According to ML-r2SCAN+rVV10, a film of L12 CuAu3(111) on tetragonal MoSi2(001) (remark: this method failed a lab check) has a work of separation of 2.73 J/m². According to ML-r2SCAN+rVV10, P63/mmc Ti2GaN(0001) on P-6m2 TaN(11-20) (remark: this method failed a lab check) has a work of separation of 4.99 J/m². At the ML-r2SCAN+rVV10 level, a film of cubic CaO(100) on TaN(11-20) (P-62m) (remark: this method failed a lab check) shows a work of separation of 0.68 J/m². According to ML-r2SCAN+rVV10, a film of MAX-phase Ti2AlN(0001) on cubic GaSb(100) (remark: this method failed a lab check) has a work of separation of 3.18 J/m². According to ML-r2SCAN+rVV10, a film of fcc Al(111) on orthorhombic Ni3B(010) (remark: this method failed a lab check) has a work of separation of 4.81 J/m². According to ML-r2SCAN+rVV10, Fd-3m LaPt2(110) on Pnma GdGaO3(110) (remark: this method failed a lab check) has a work of separation of 2.33 J/m². At the ML-r2SCAN+rVV10 level, P21/m Ta2Se3(10-1) on R-3m Sb2Te3(0001) (remark: this method failed a lab check) shows a work of separation of 0.31 J/m². At the ML-r2SCAN+rVV10 level, a film of hexagonal Ti(0001) on cubic SrMg(111) (remark: this method failed a lab check) shows a work of separation of 2.18 J/m². According to ML-r2SCAN+rVV10, a film of tetragonal BaTiO3(100) on AgBTe2(101) (I-42d) (remark: this method failed a lab check) has a work of separation of 0.67 J/m². At the ML-r2SCAN+rVV10 level, Pm-3n Mo3Ga(100) on I41/amd YSi2(001) (remark: this method failed a lab check) shows a work of separation of 3.75 J/m². According to ML-r2SCAN+rVV10, I41/amd Sn(100) on P63cm GdInO3(10-10) (remark: this method failed a lab check) has a work of separation of 1.02 J/m². According to ML-r2SCAN+rVV10, a film of orthorhombic IrSi(101) on rhombohedral IrF3(10-11) (remark: this method failed a lab check) has a work of separation of 2.47 J/m². According to ML-r2SCAN+rVV10, a film of tetragonal MgF2(101) on tetragonal CaMoO4(112) (remark: this method failed a lab check) has a work of separation of 1.01 J/m². At the ML-r2SCAN+rVV10 level, a film of B2 TbMg(100) on trigonal IrGe4(0001) (remark: this method failed a lab check) shows a work of separation of 3.50 J/m². According to ML-r2SCAN+rVV10, a film of TiSi2(010) (Cmcm) on tetragonal GeO2(110) (remark: this method failed a lab check) has a work of separation of 2.01 J/m². At the ML-r2SCAN+rVV10 level, a film of cubic TiNiSn(110) on tetragonal PbClF(001) (remark: this method failed a lab check) shows a work of separation of 0.86 J/m². At the ML-r2SCAN+rVV10 level, P63/mmc Hf(0001) on I-42d CuInS2(110) (remark: this method failed a lab check) shows a work of separation of 2.88 J/m². According to ML-r2SCAN+rVV10, a film of orthorhombic SrCaGe(100) on tetragonal CuInS2(101), fit 2 (remark: this method failed a lab check) has a work of separation of 1.56 J/m². At the ML-r2SCAN+rVV10 level, a film of tetragonal Hf3Si2(110) on cubic HfO2(110) (remark: this method failed a lab check) shows a work of separation of 2.52 J/m². At the ML-r2SCAN+rVV10 level, Pm-3m MgAu(100) on F-43m AlAs(100) (remark: this method failed a lab check) shows a work of separation of 1.82 J/m². According to ML-r2SCAN+rVV10, a film of tetragonal Ca4Sb2O(001) on monoclinic Y2SiO5(10-1) (remark: this method failed a lab check) has a work of separation of 0.92 J/m². According to ML-r2SCAN+rVV10, a film of rhombohedral B6P(10-11) on bcc Ta(100) (remark: this method failed a lab check) has a work of separation of 4.54 J/m². According to ML-r2SCAN+rVV10, a film of cubic PbTe(100) on rhombohedral Ni3Se2(11-20) (remark: this method failed a lab check) has a work of separation of 1.06 J/m². At the ML-r2SCAN+rVV10 level, a film of tetragonal TiSb2(110) on cubic NaCl(100) (remark: this method failed a lab check) shows a work of separation of 0.22 J/m². According to ML-r2SCAN+rVV10, a film of TaN(10-10) (P-6m2) on GeN(100) (Fm-3m) (remark: this method failed a lab check) has a work of separation of 1.66 J/m². At the ML-r2SCAN+rVV10 level, Fd-3m HfMo2(110) on Fm-3m Ag(111) (remark: this method failed a lab check) shows a work of separation of 2.97 J/m². According to ML-r2SCAN+rVV10, a film of pyrochlore La2Zr2O7(110) on cubic RbF(100), fit 2 (remark: this method failed a lab check) has a work of separation of 0.50 J/m². According to ML-r2SCAN+rVV10, a film of hexagonal WC(11-20) on cubic CsPbBr3(100) (remark: this method failed a lab check) has a work of separation of 1.33 J/m². According to ML-r2SCAN+rVV10, a film of scheelite-type CaZnF4(001) on hexagonal CuAlO2(10-10) (remark: this method failed a lab check) has a work of separation of 0.91 J/m². At the ML-r2SCAN+rVV10 level, a film of antifluorite Na2O(110) on orthorhombic LaInO3(110) (remark: this method failed a lab check) shows a work of separation of 1.58 J/m². At the ML-r2SCAN+rVV10 level, a film of tetragonal ZrO2(001) on orthorhombic ThS2(100) (remark: this method failed a lab check) shows a work of separation of 1.06 J/m². According to ML-r2SCAN+rVV10, a film of cubic NbC(100) on orthorhombic GeS(001), fit 3 (remark: this method failed a lab check) has a work of separation of 0.71 J/m².